Learned estimates of DFT results for known or invented materials:

Task: estimate the ML-r2SCAN+rVV10 with HSE06 band edges result for trigonal ThS<sub>2</sub> (0001) covered by BaS (100).
Answer: valence-band offset (film minus the substrate) 1.7 eV

Task: estimate the ML-r2SCAN+rVV10 result for C<sub>13</sub>H<sub>15</sub>OsO<sub>6</sub> (No. 2).
Answer: estimated E<sub>gap</sub> 1.7 eV

Task: estimate the ML-r2SCAN meta-GGA result for Ta<sub>24</sub>Cr<sub>7</sub>Co (No. 12).
Answer: estimated E<sub>gap</sub> 0.0 eV

Task: estimate the ML-HSE06 hybrid DFT result for HgZnSe<sub>2</sub>(021) surface (No. 3) (from the bulk band edges).
Answer: IP 6.0 eV

Task: estimate the ML-r2SCAN meta-GGA result for a neutral Nb vacancy in Mg4Nb2O9 (P-3c1) (Nb-rich).
Answer: defect formation enthalpy ΔH<sub>f</sub> 15.1 eV

Task: estimate the ML-HSE06 + spin-orbit coupling result for an Al<sub>x</sub>Ga<sub>1−x</sub>P (x = 0.5)/Al<sub>x</sub>Ga<sub>1−x</sub>As (x = 0.8125) heterostructure (substrate: GaAs<sub>0.6875</sub>Sb<sub>0.3125</sub>(001)) (remark: this method failed a lab check).
Answer: conduction-band offset (second layer minus the first layer) 0.3 eV

Task: estimate the ML-HSE06 hybrid DFT result for the (11-20) surface of SiC (P3m1) (from the bulk band edges).
Answer: IP 6.4 eV

Task: estimate the ML-r2SCAN+rVV10 with HSE06 band edges result for monolayer MoSSe (Se side down)/Ru (10-10) (remark: this method failed a lab check).
Answer: φ<sub>Bn</sub> 1.0 eV

Task: estimate the ML-r2SCAN meta-GGA result for K<sub>10</sub>Zr<sub>3</sub>Ni<sub>2</sub>H<sub>26</sub> (No. 2).
Answer: effective mass of holes 18 m_0

Q: What does ML-r2SCAN+rVV10 give for monolayer phosphorene/Ti<sub>2</sub>CCl<sub>2</sub>?
A: The work of separation without relaxation is 0.3 J/m².

Q: What does ML-r2SCAN, quasi-harmonic to first order give for Ti<sub>4</sub>AlC<sub>3</sub> (No. 194)?
A: The direction-averaged linear expansion coefficient α<sub>L</sub>(300 K) computed with the r2SCAN functional is 6 ppm/K.

Task: estimate the ML-r2SCAN meta-GGA result for the (Ca_Ti + Ti_Ca) defect complex in Ca<sub>2</sub>TiO<sub>4</sub> (No. 139) (charge: 0).
Answer: close anti-site pair energy 3.6 eV

Q: What does ML-r2SCAN meta-GGA give for Y15Hf2ZrN12 (I4/mmm)?
A: The resistivity ρ at 300 K is 43 μΩ·cm.

Task: estimate the ML-r2SCAN+rVV10 result for Ti<sub>6</sub>NbNi<sub>3</sub>Mo<sub>26</sub> (No. 148).
Answer: K<sub>0</sub> 240 GPa

Q: What does ML-r2SCAN+rVV10 give for C<sub>8</sub>H<sub>4</sub>S<sub>2</sub> (No. 31)?
A: The formation enthalpy is 0.1 eV/atom.

Task: estimate the ML-r2SCAN+rVV10 result for a neutral tellurium-site vacancy in CaZrTe<sub>3</sub> (No. 148) (Te-rich regime).
Answer: defect formation enthalpy ΔH<sub>f</sub> 3.5 eV